Machine-learning estimates, not calculations

| formula | space group | case | functional | remark | result |
|---|---|---|---|---|---|
| β-Ga2O3 | C2/m | Cl_O-Cr_i complex | ML-HSE06 | shallow levels aren't counted | thermodynamic charge transition level (+3/+2) from the valence band 2.39 eV |
| 4H-SiC | P63mc | Bi on C's site next to interstitial F | estimated HSE06 | shallow levels aren't counted | transition level above valence band (+2/+1) 0.42 eV |
| 2H-MoS2 | P63/mmc | substitutional O on the S sublattice next to a Sc atom occupying a Mo site | estimated HSE06 | shallow levels aren't counted | location of ε(-1/-2) above the valence band edge 0.72 eV |
| α-Al2O3 | - | first-neighbour pair formed by one Ag atom in place of a host Al atom and H at an interstitial site | estimated HSE06 | - | complex binding energy, Ag_Al(-2) + H_i(-1) → Ag_Al–H_i(-3) -0.39 eV |
| bulk 2H-WS2 | - | B on W's site next to Zn on W's site | ML-predicted HSE06 | - | binding energy (attraction positive) for B_W(-1) + Zn_W(0) → B_W–Zn_W(-1) 0.65 eV |
| wurtzite AlN | P63mc | nearest-neighbour configuration of substitutional Nb on the Al site and the Cl-on-N substitution | ML-estimated HSE06 | - | neutral complex dissociation energy 2.03 eV |
| HfZrO4 | Pc | Na_Hf-Y_Hf complex, an ordered alloy | estimated HSE06 | shallow levels aren't counted | 0/-1 level, VBM-referenced 1.03 eV |
| wurtzite GaN | - | beryllium at a gallium site next to a nitrogen atom at an interstitial site | ML-HSE06 | - | binding energy of the complex formed via Be_Ga(0) + N_i(+2) → Be_Ga–N_i(+2) 2.75 eV |
| silicon | - | +2 state of the interstitial Co atom | surrogate r2SCAN | - | migration energy 0.63 eV |
| zinc-blende AlAs | - | Mn on Al's site next to Sc on Al's site | surrogate HSE06 | - | binding energy (positive if they attract) (Mn_Al(-1) + Sc_Al(0) → Mn_Al–Sc_Al(-1)) 0.07 eV |
| zinc-blende InP | - | As at a site normally held by In next to I on the P sublattice | ML-estimated HSE06 | - | binding energy with pair and constituents neutral 0.95 eV |
| alpha-quartz SiO2 | P3221 | C on O's site next to interstitial Li | ML-HSE06 | - | charge-neutral pair binding energy 4.11 eV |
| monoclinic HfO2 | - | Be on Hf's site next to Sr on Hf's site | estimated HSE06 | shallow levels aren't counted | thermodynamic -2/-4 level above the valence band 2.41 eV |
| diamond-cubic Ge | Fd-3m | Bi on Ge's site next to H on Ge's site | estimated HSE06 | - | binding energy of the neutral pair 1.99 eV |
| fluorite CeO2 | - | indium substituting for cerium next to sodium substituting for cerium | ML-HSE06 | shallow levels aren't counted | E(-1/-2) − E_VBM 1.05 eV |
| rhombohedral LaAlO3 | - | Fe_Al-Hf_Al complex | ML-estimated HSE06 | - | energy lowering upon pairing, Fe_Al(+1) + Hf_Al(+1) → Fe_Al–Hf_Al(+2) 0.06 eV |
| β-Si3N4 | - | nearest-neighbor pair of Fe replacing a Si atom and a Be_Si substitution | ML-estimated HSE06 | - | binding energy of the neutral pair 0.92 eV |
| In0.5Ga0.5As, with In and Ga in alternate (001) planes (the real alloy is mostly random) | - | W(i)(+4) | ML-predicted r2SCAN | - | diffusion barrier 1.44 eV |
| zinc-blende GaP | - | indium substituting for gallium next to a tungsten atom occupying a gallium site | ML-predicted HSE06 | - | binding energy in the neutral charge state 0.07 eV |
| zinc-blende ZnTe | - | complex of a Mg_Zn substitution and a Te vacancy | ML-estimated HSE06 | - | binding energy of the pair in charge state +2 0.15 eV |
| wurtzite ZnO | - | 1NN complex of one Zn atom in place of a host O atom with an extra Li atom between lattice sites | ML-predicted HSE06 | - | binding energy for Zn_O(0) + Li_i(+1) → Zn_O–Li_i(+1) 0.45 eV |
| rutile TiO2 | P42/mnm | F substituting for O and S substituting for O on neighbouring sites | ML-HSE06 | shallow levels aren't counted | ε(+7/+5) − E_V 1.1 eV |
| rutile SnO2 | P42/mnm | nearest-neighbour pair of W occupying one Sn site and substitutional Ge on the Sn site | ML-estimated HSE06 | - | E_B (neutral) -0.03 eV |
| C | - | Cd in interstitial configuration in the 0 charge state, diamond-cubic | surrogate r2SCAN | - | migration enthalpy 3.6 eV |
| tetragonal SrTiO3 | I4/mcm | F_O-Sn_Sr complex | ML-estimated HSE06 | - | pair binding energy (F_O(+1) + Sn_Sr(0) → F_O–Sn_Sr(+1)) 0.03 eV |
| ZrO2 | P21/c | Co migration by the interstitial mechanism, monoclinic, charge +3 | ML-HSE06 | - | long-range migration barrier 3.33 eV |
| rock-salt MgO | - | As in interstitial configuration in the +1 charge state | ML-estimated HSE06 | - | long-range migration barrier 0.97 eV |
| bulk hexagonal BN | - | Ag_B substitution paired with O on the N site | ML-HSE06 | - | binding energy for E_F pinned at the conduction band's bottom 3.63 eV |
| zinc-blende GaAs | - | manganese atom at an interstitial site beside scandium on the gallium site | surrogate HSE06 | shallow levels aren't counted | ε(+2/+1) referenced to the valence band edge 0.34 eV |
| zinc-blende GaSb | - | Mg on Ga's site next to interstitial Mn | surrogate HSE06 | shallow levels aren't counted | thermodynamic charge transition level (0/-1) from the valence band 0.74 eV |
| zinc-blende SiGe | - | Sn_Ge substitutional defect and the V_Si defect side by side, an ordered alloy | ML-predicted HSE06 | - | complex binding energy with E_F at the conduction band's bottom 0.7 eV |
| zinc-blende ZnSe | F-43m | interstitial Cr next to one Mg atom in place of a host Zn atom | ML-estimated HSE06 | - | E_B (neutral) 0.16 eV |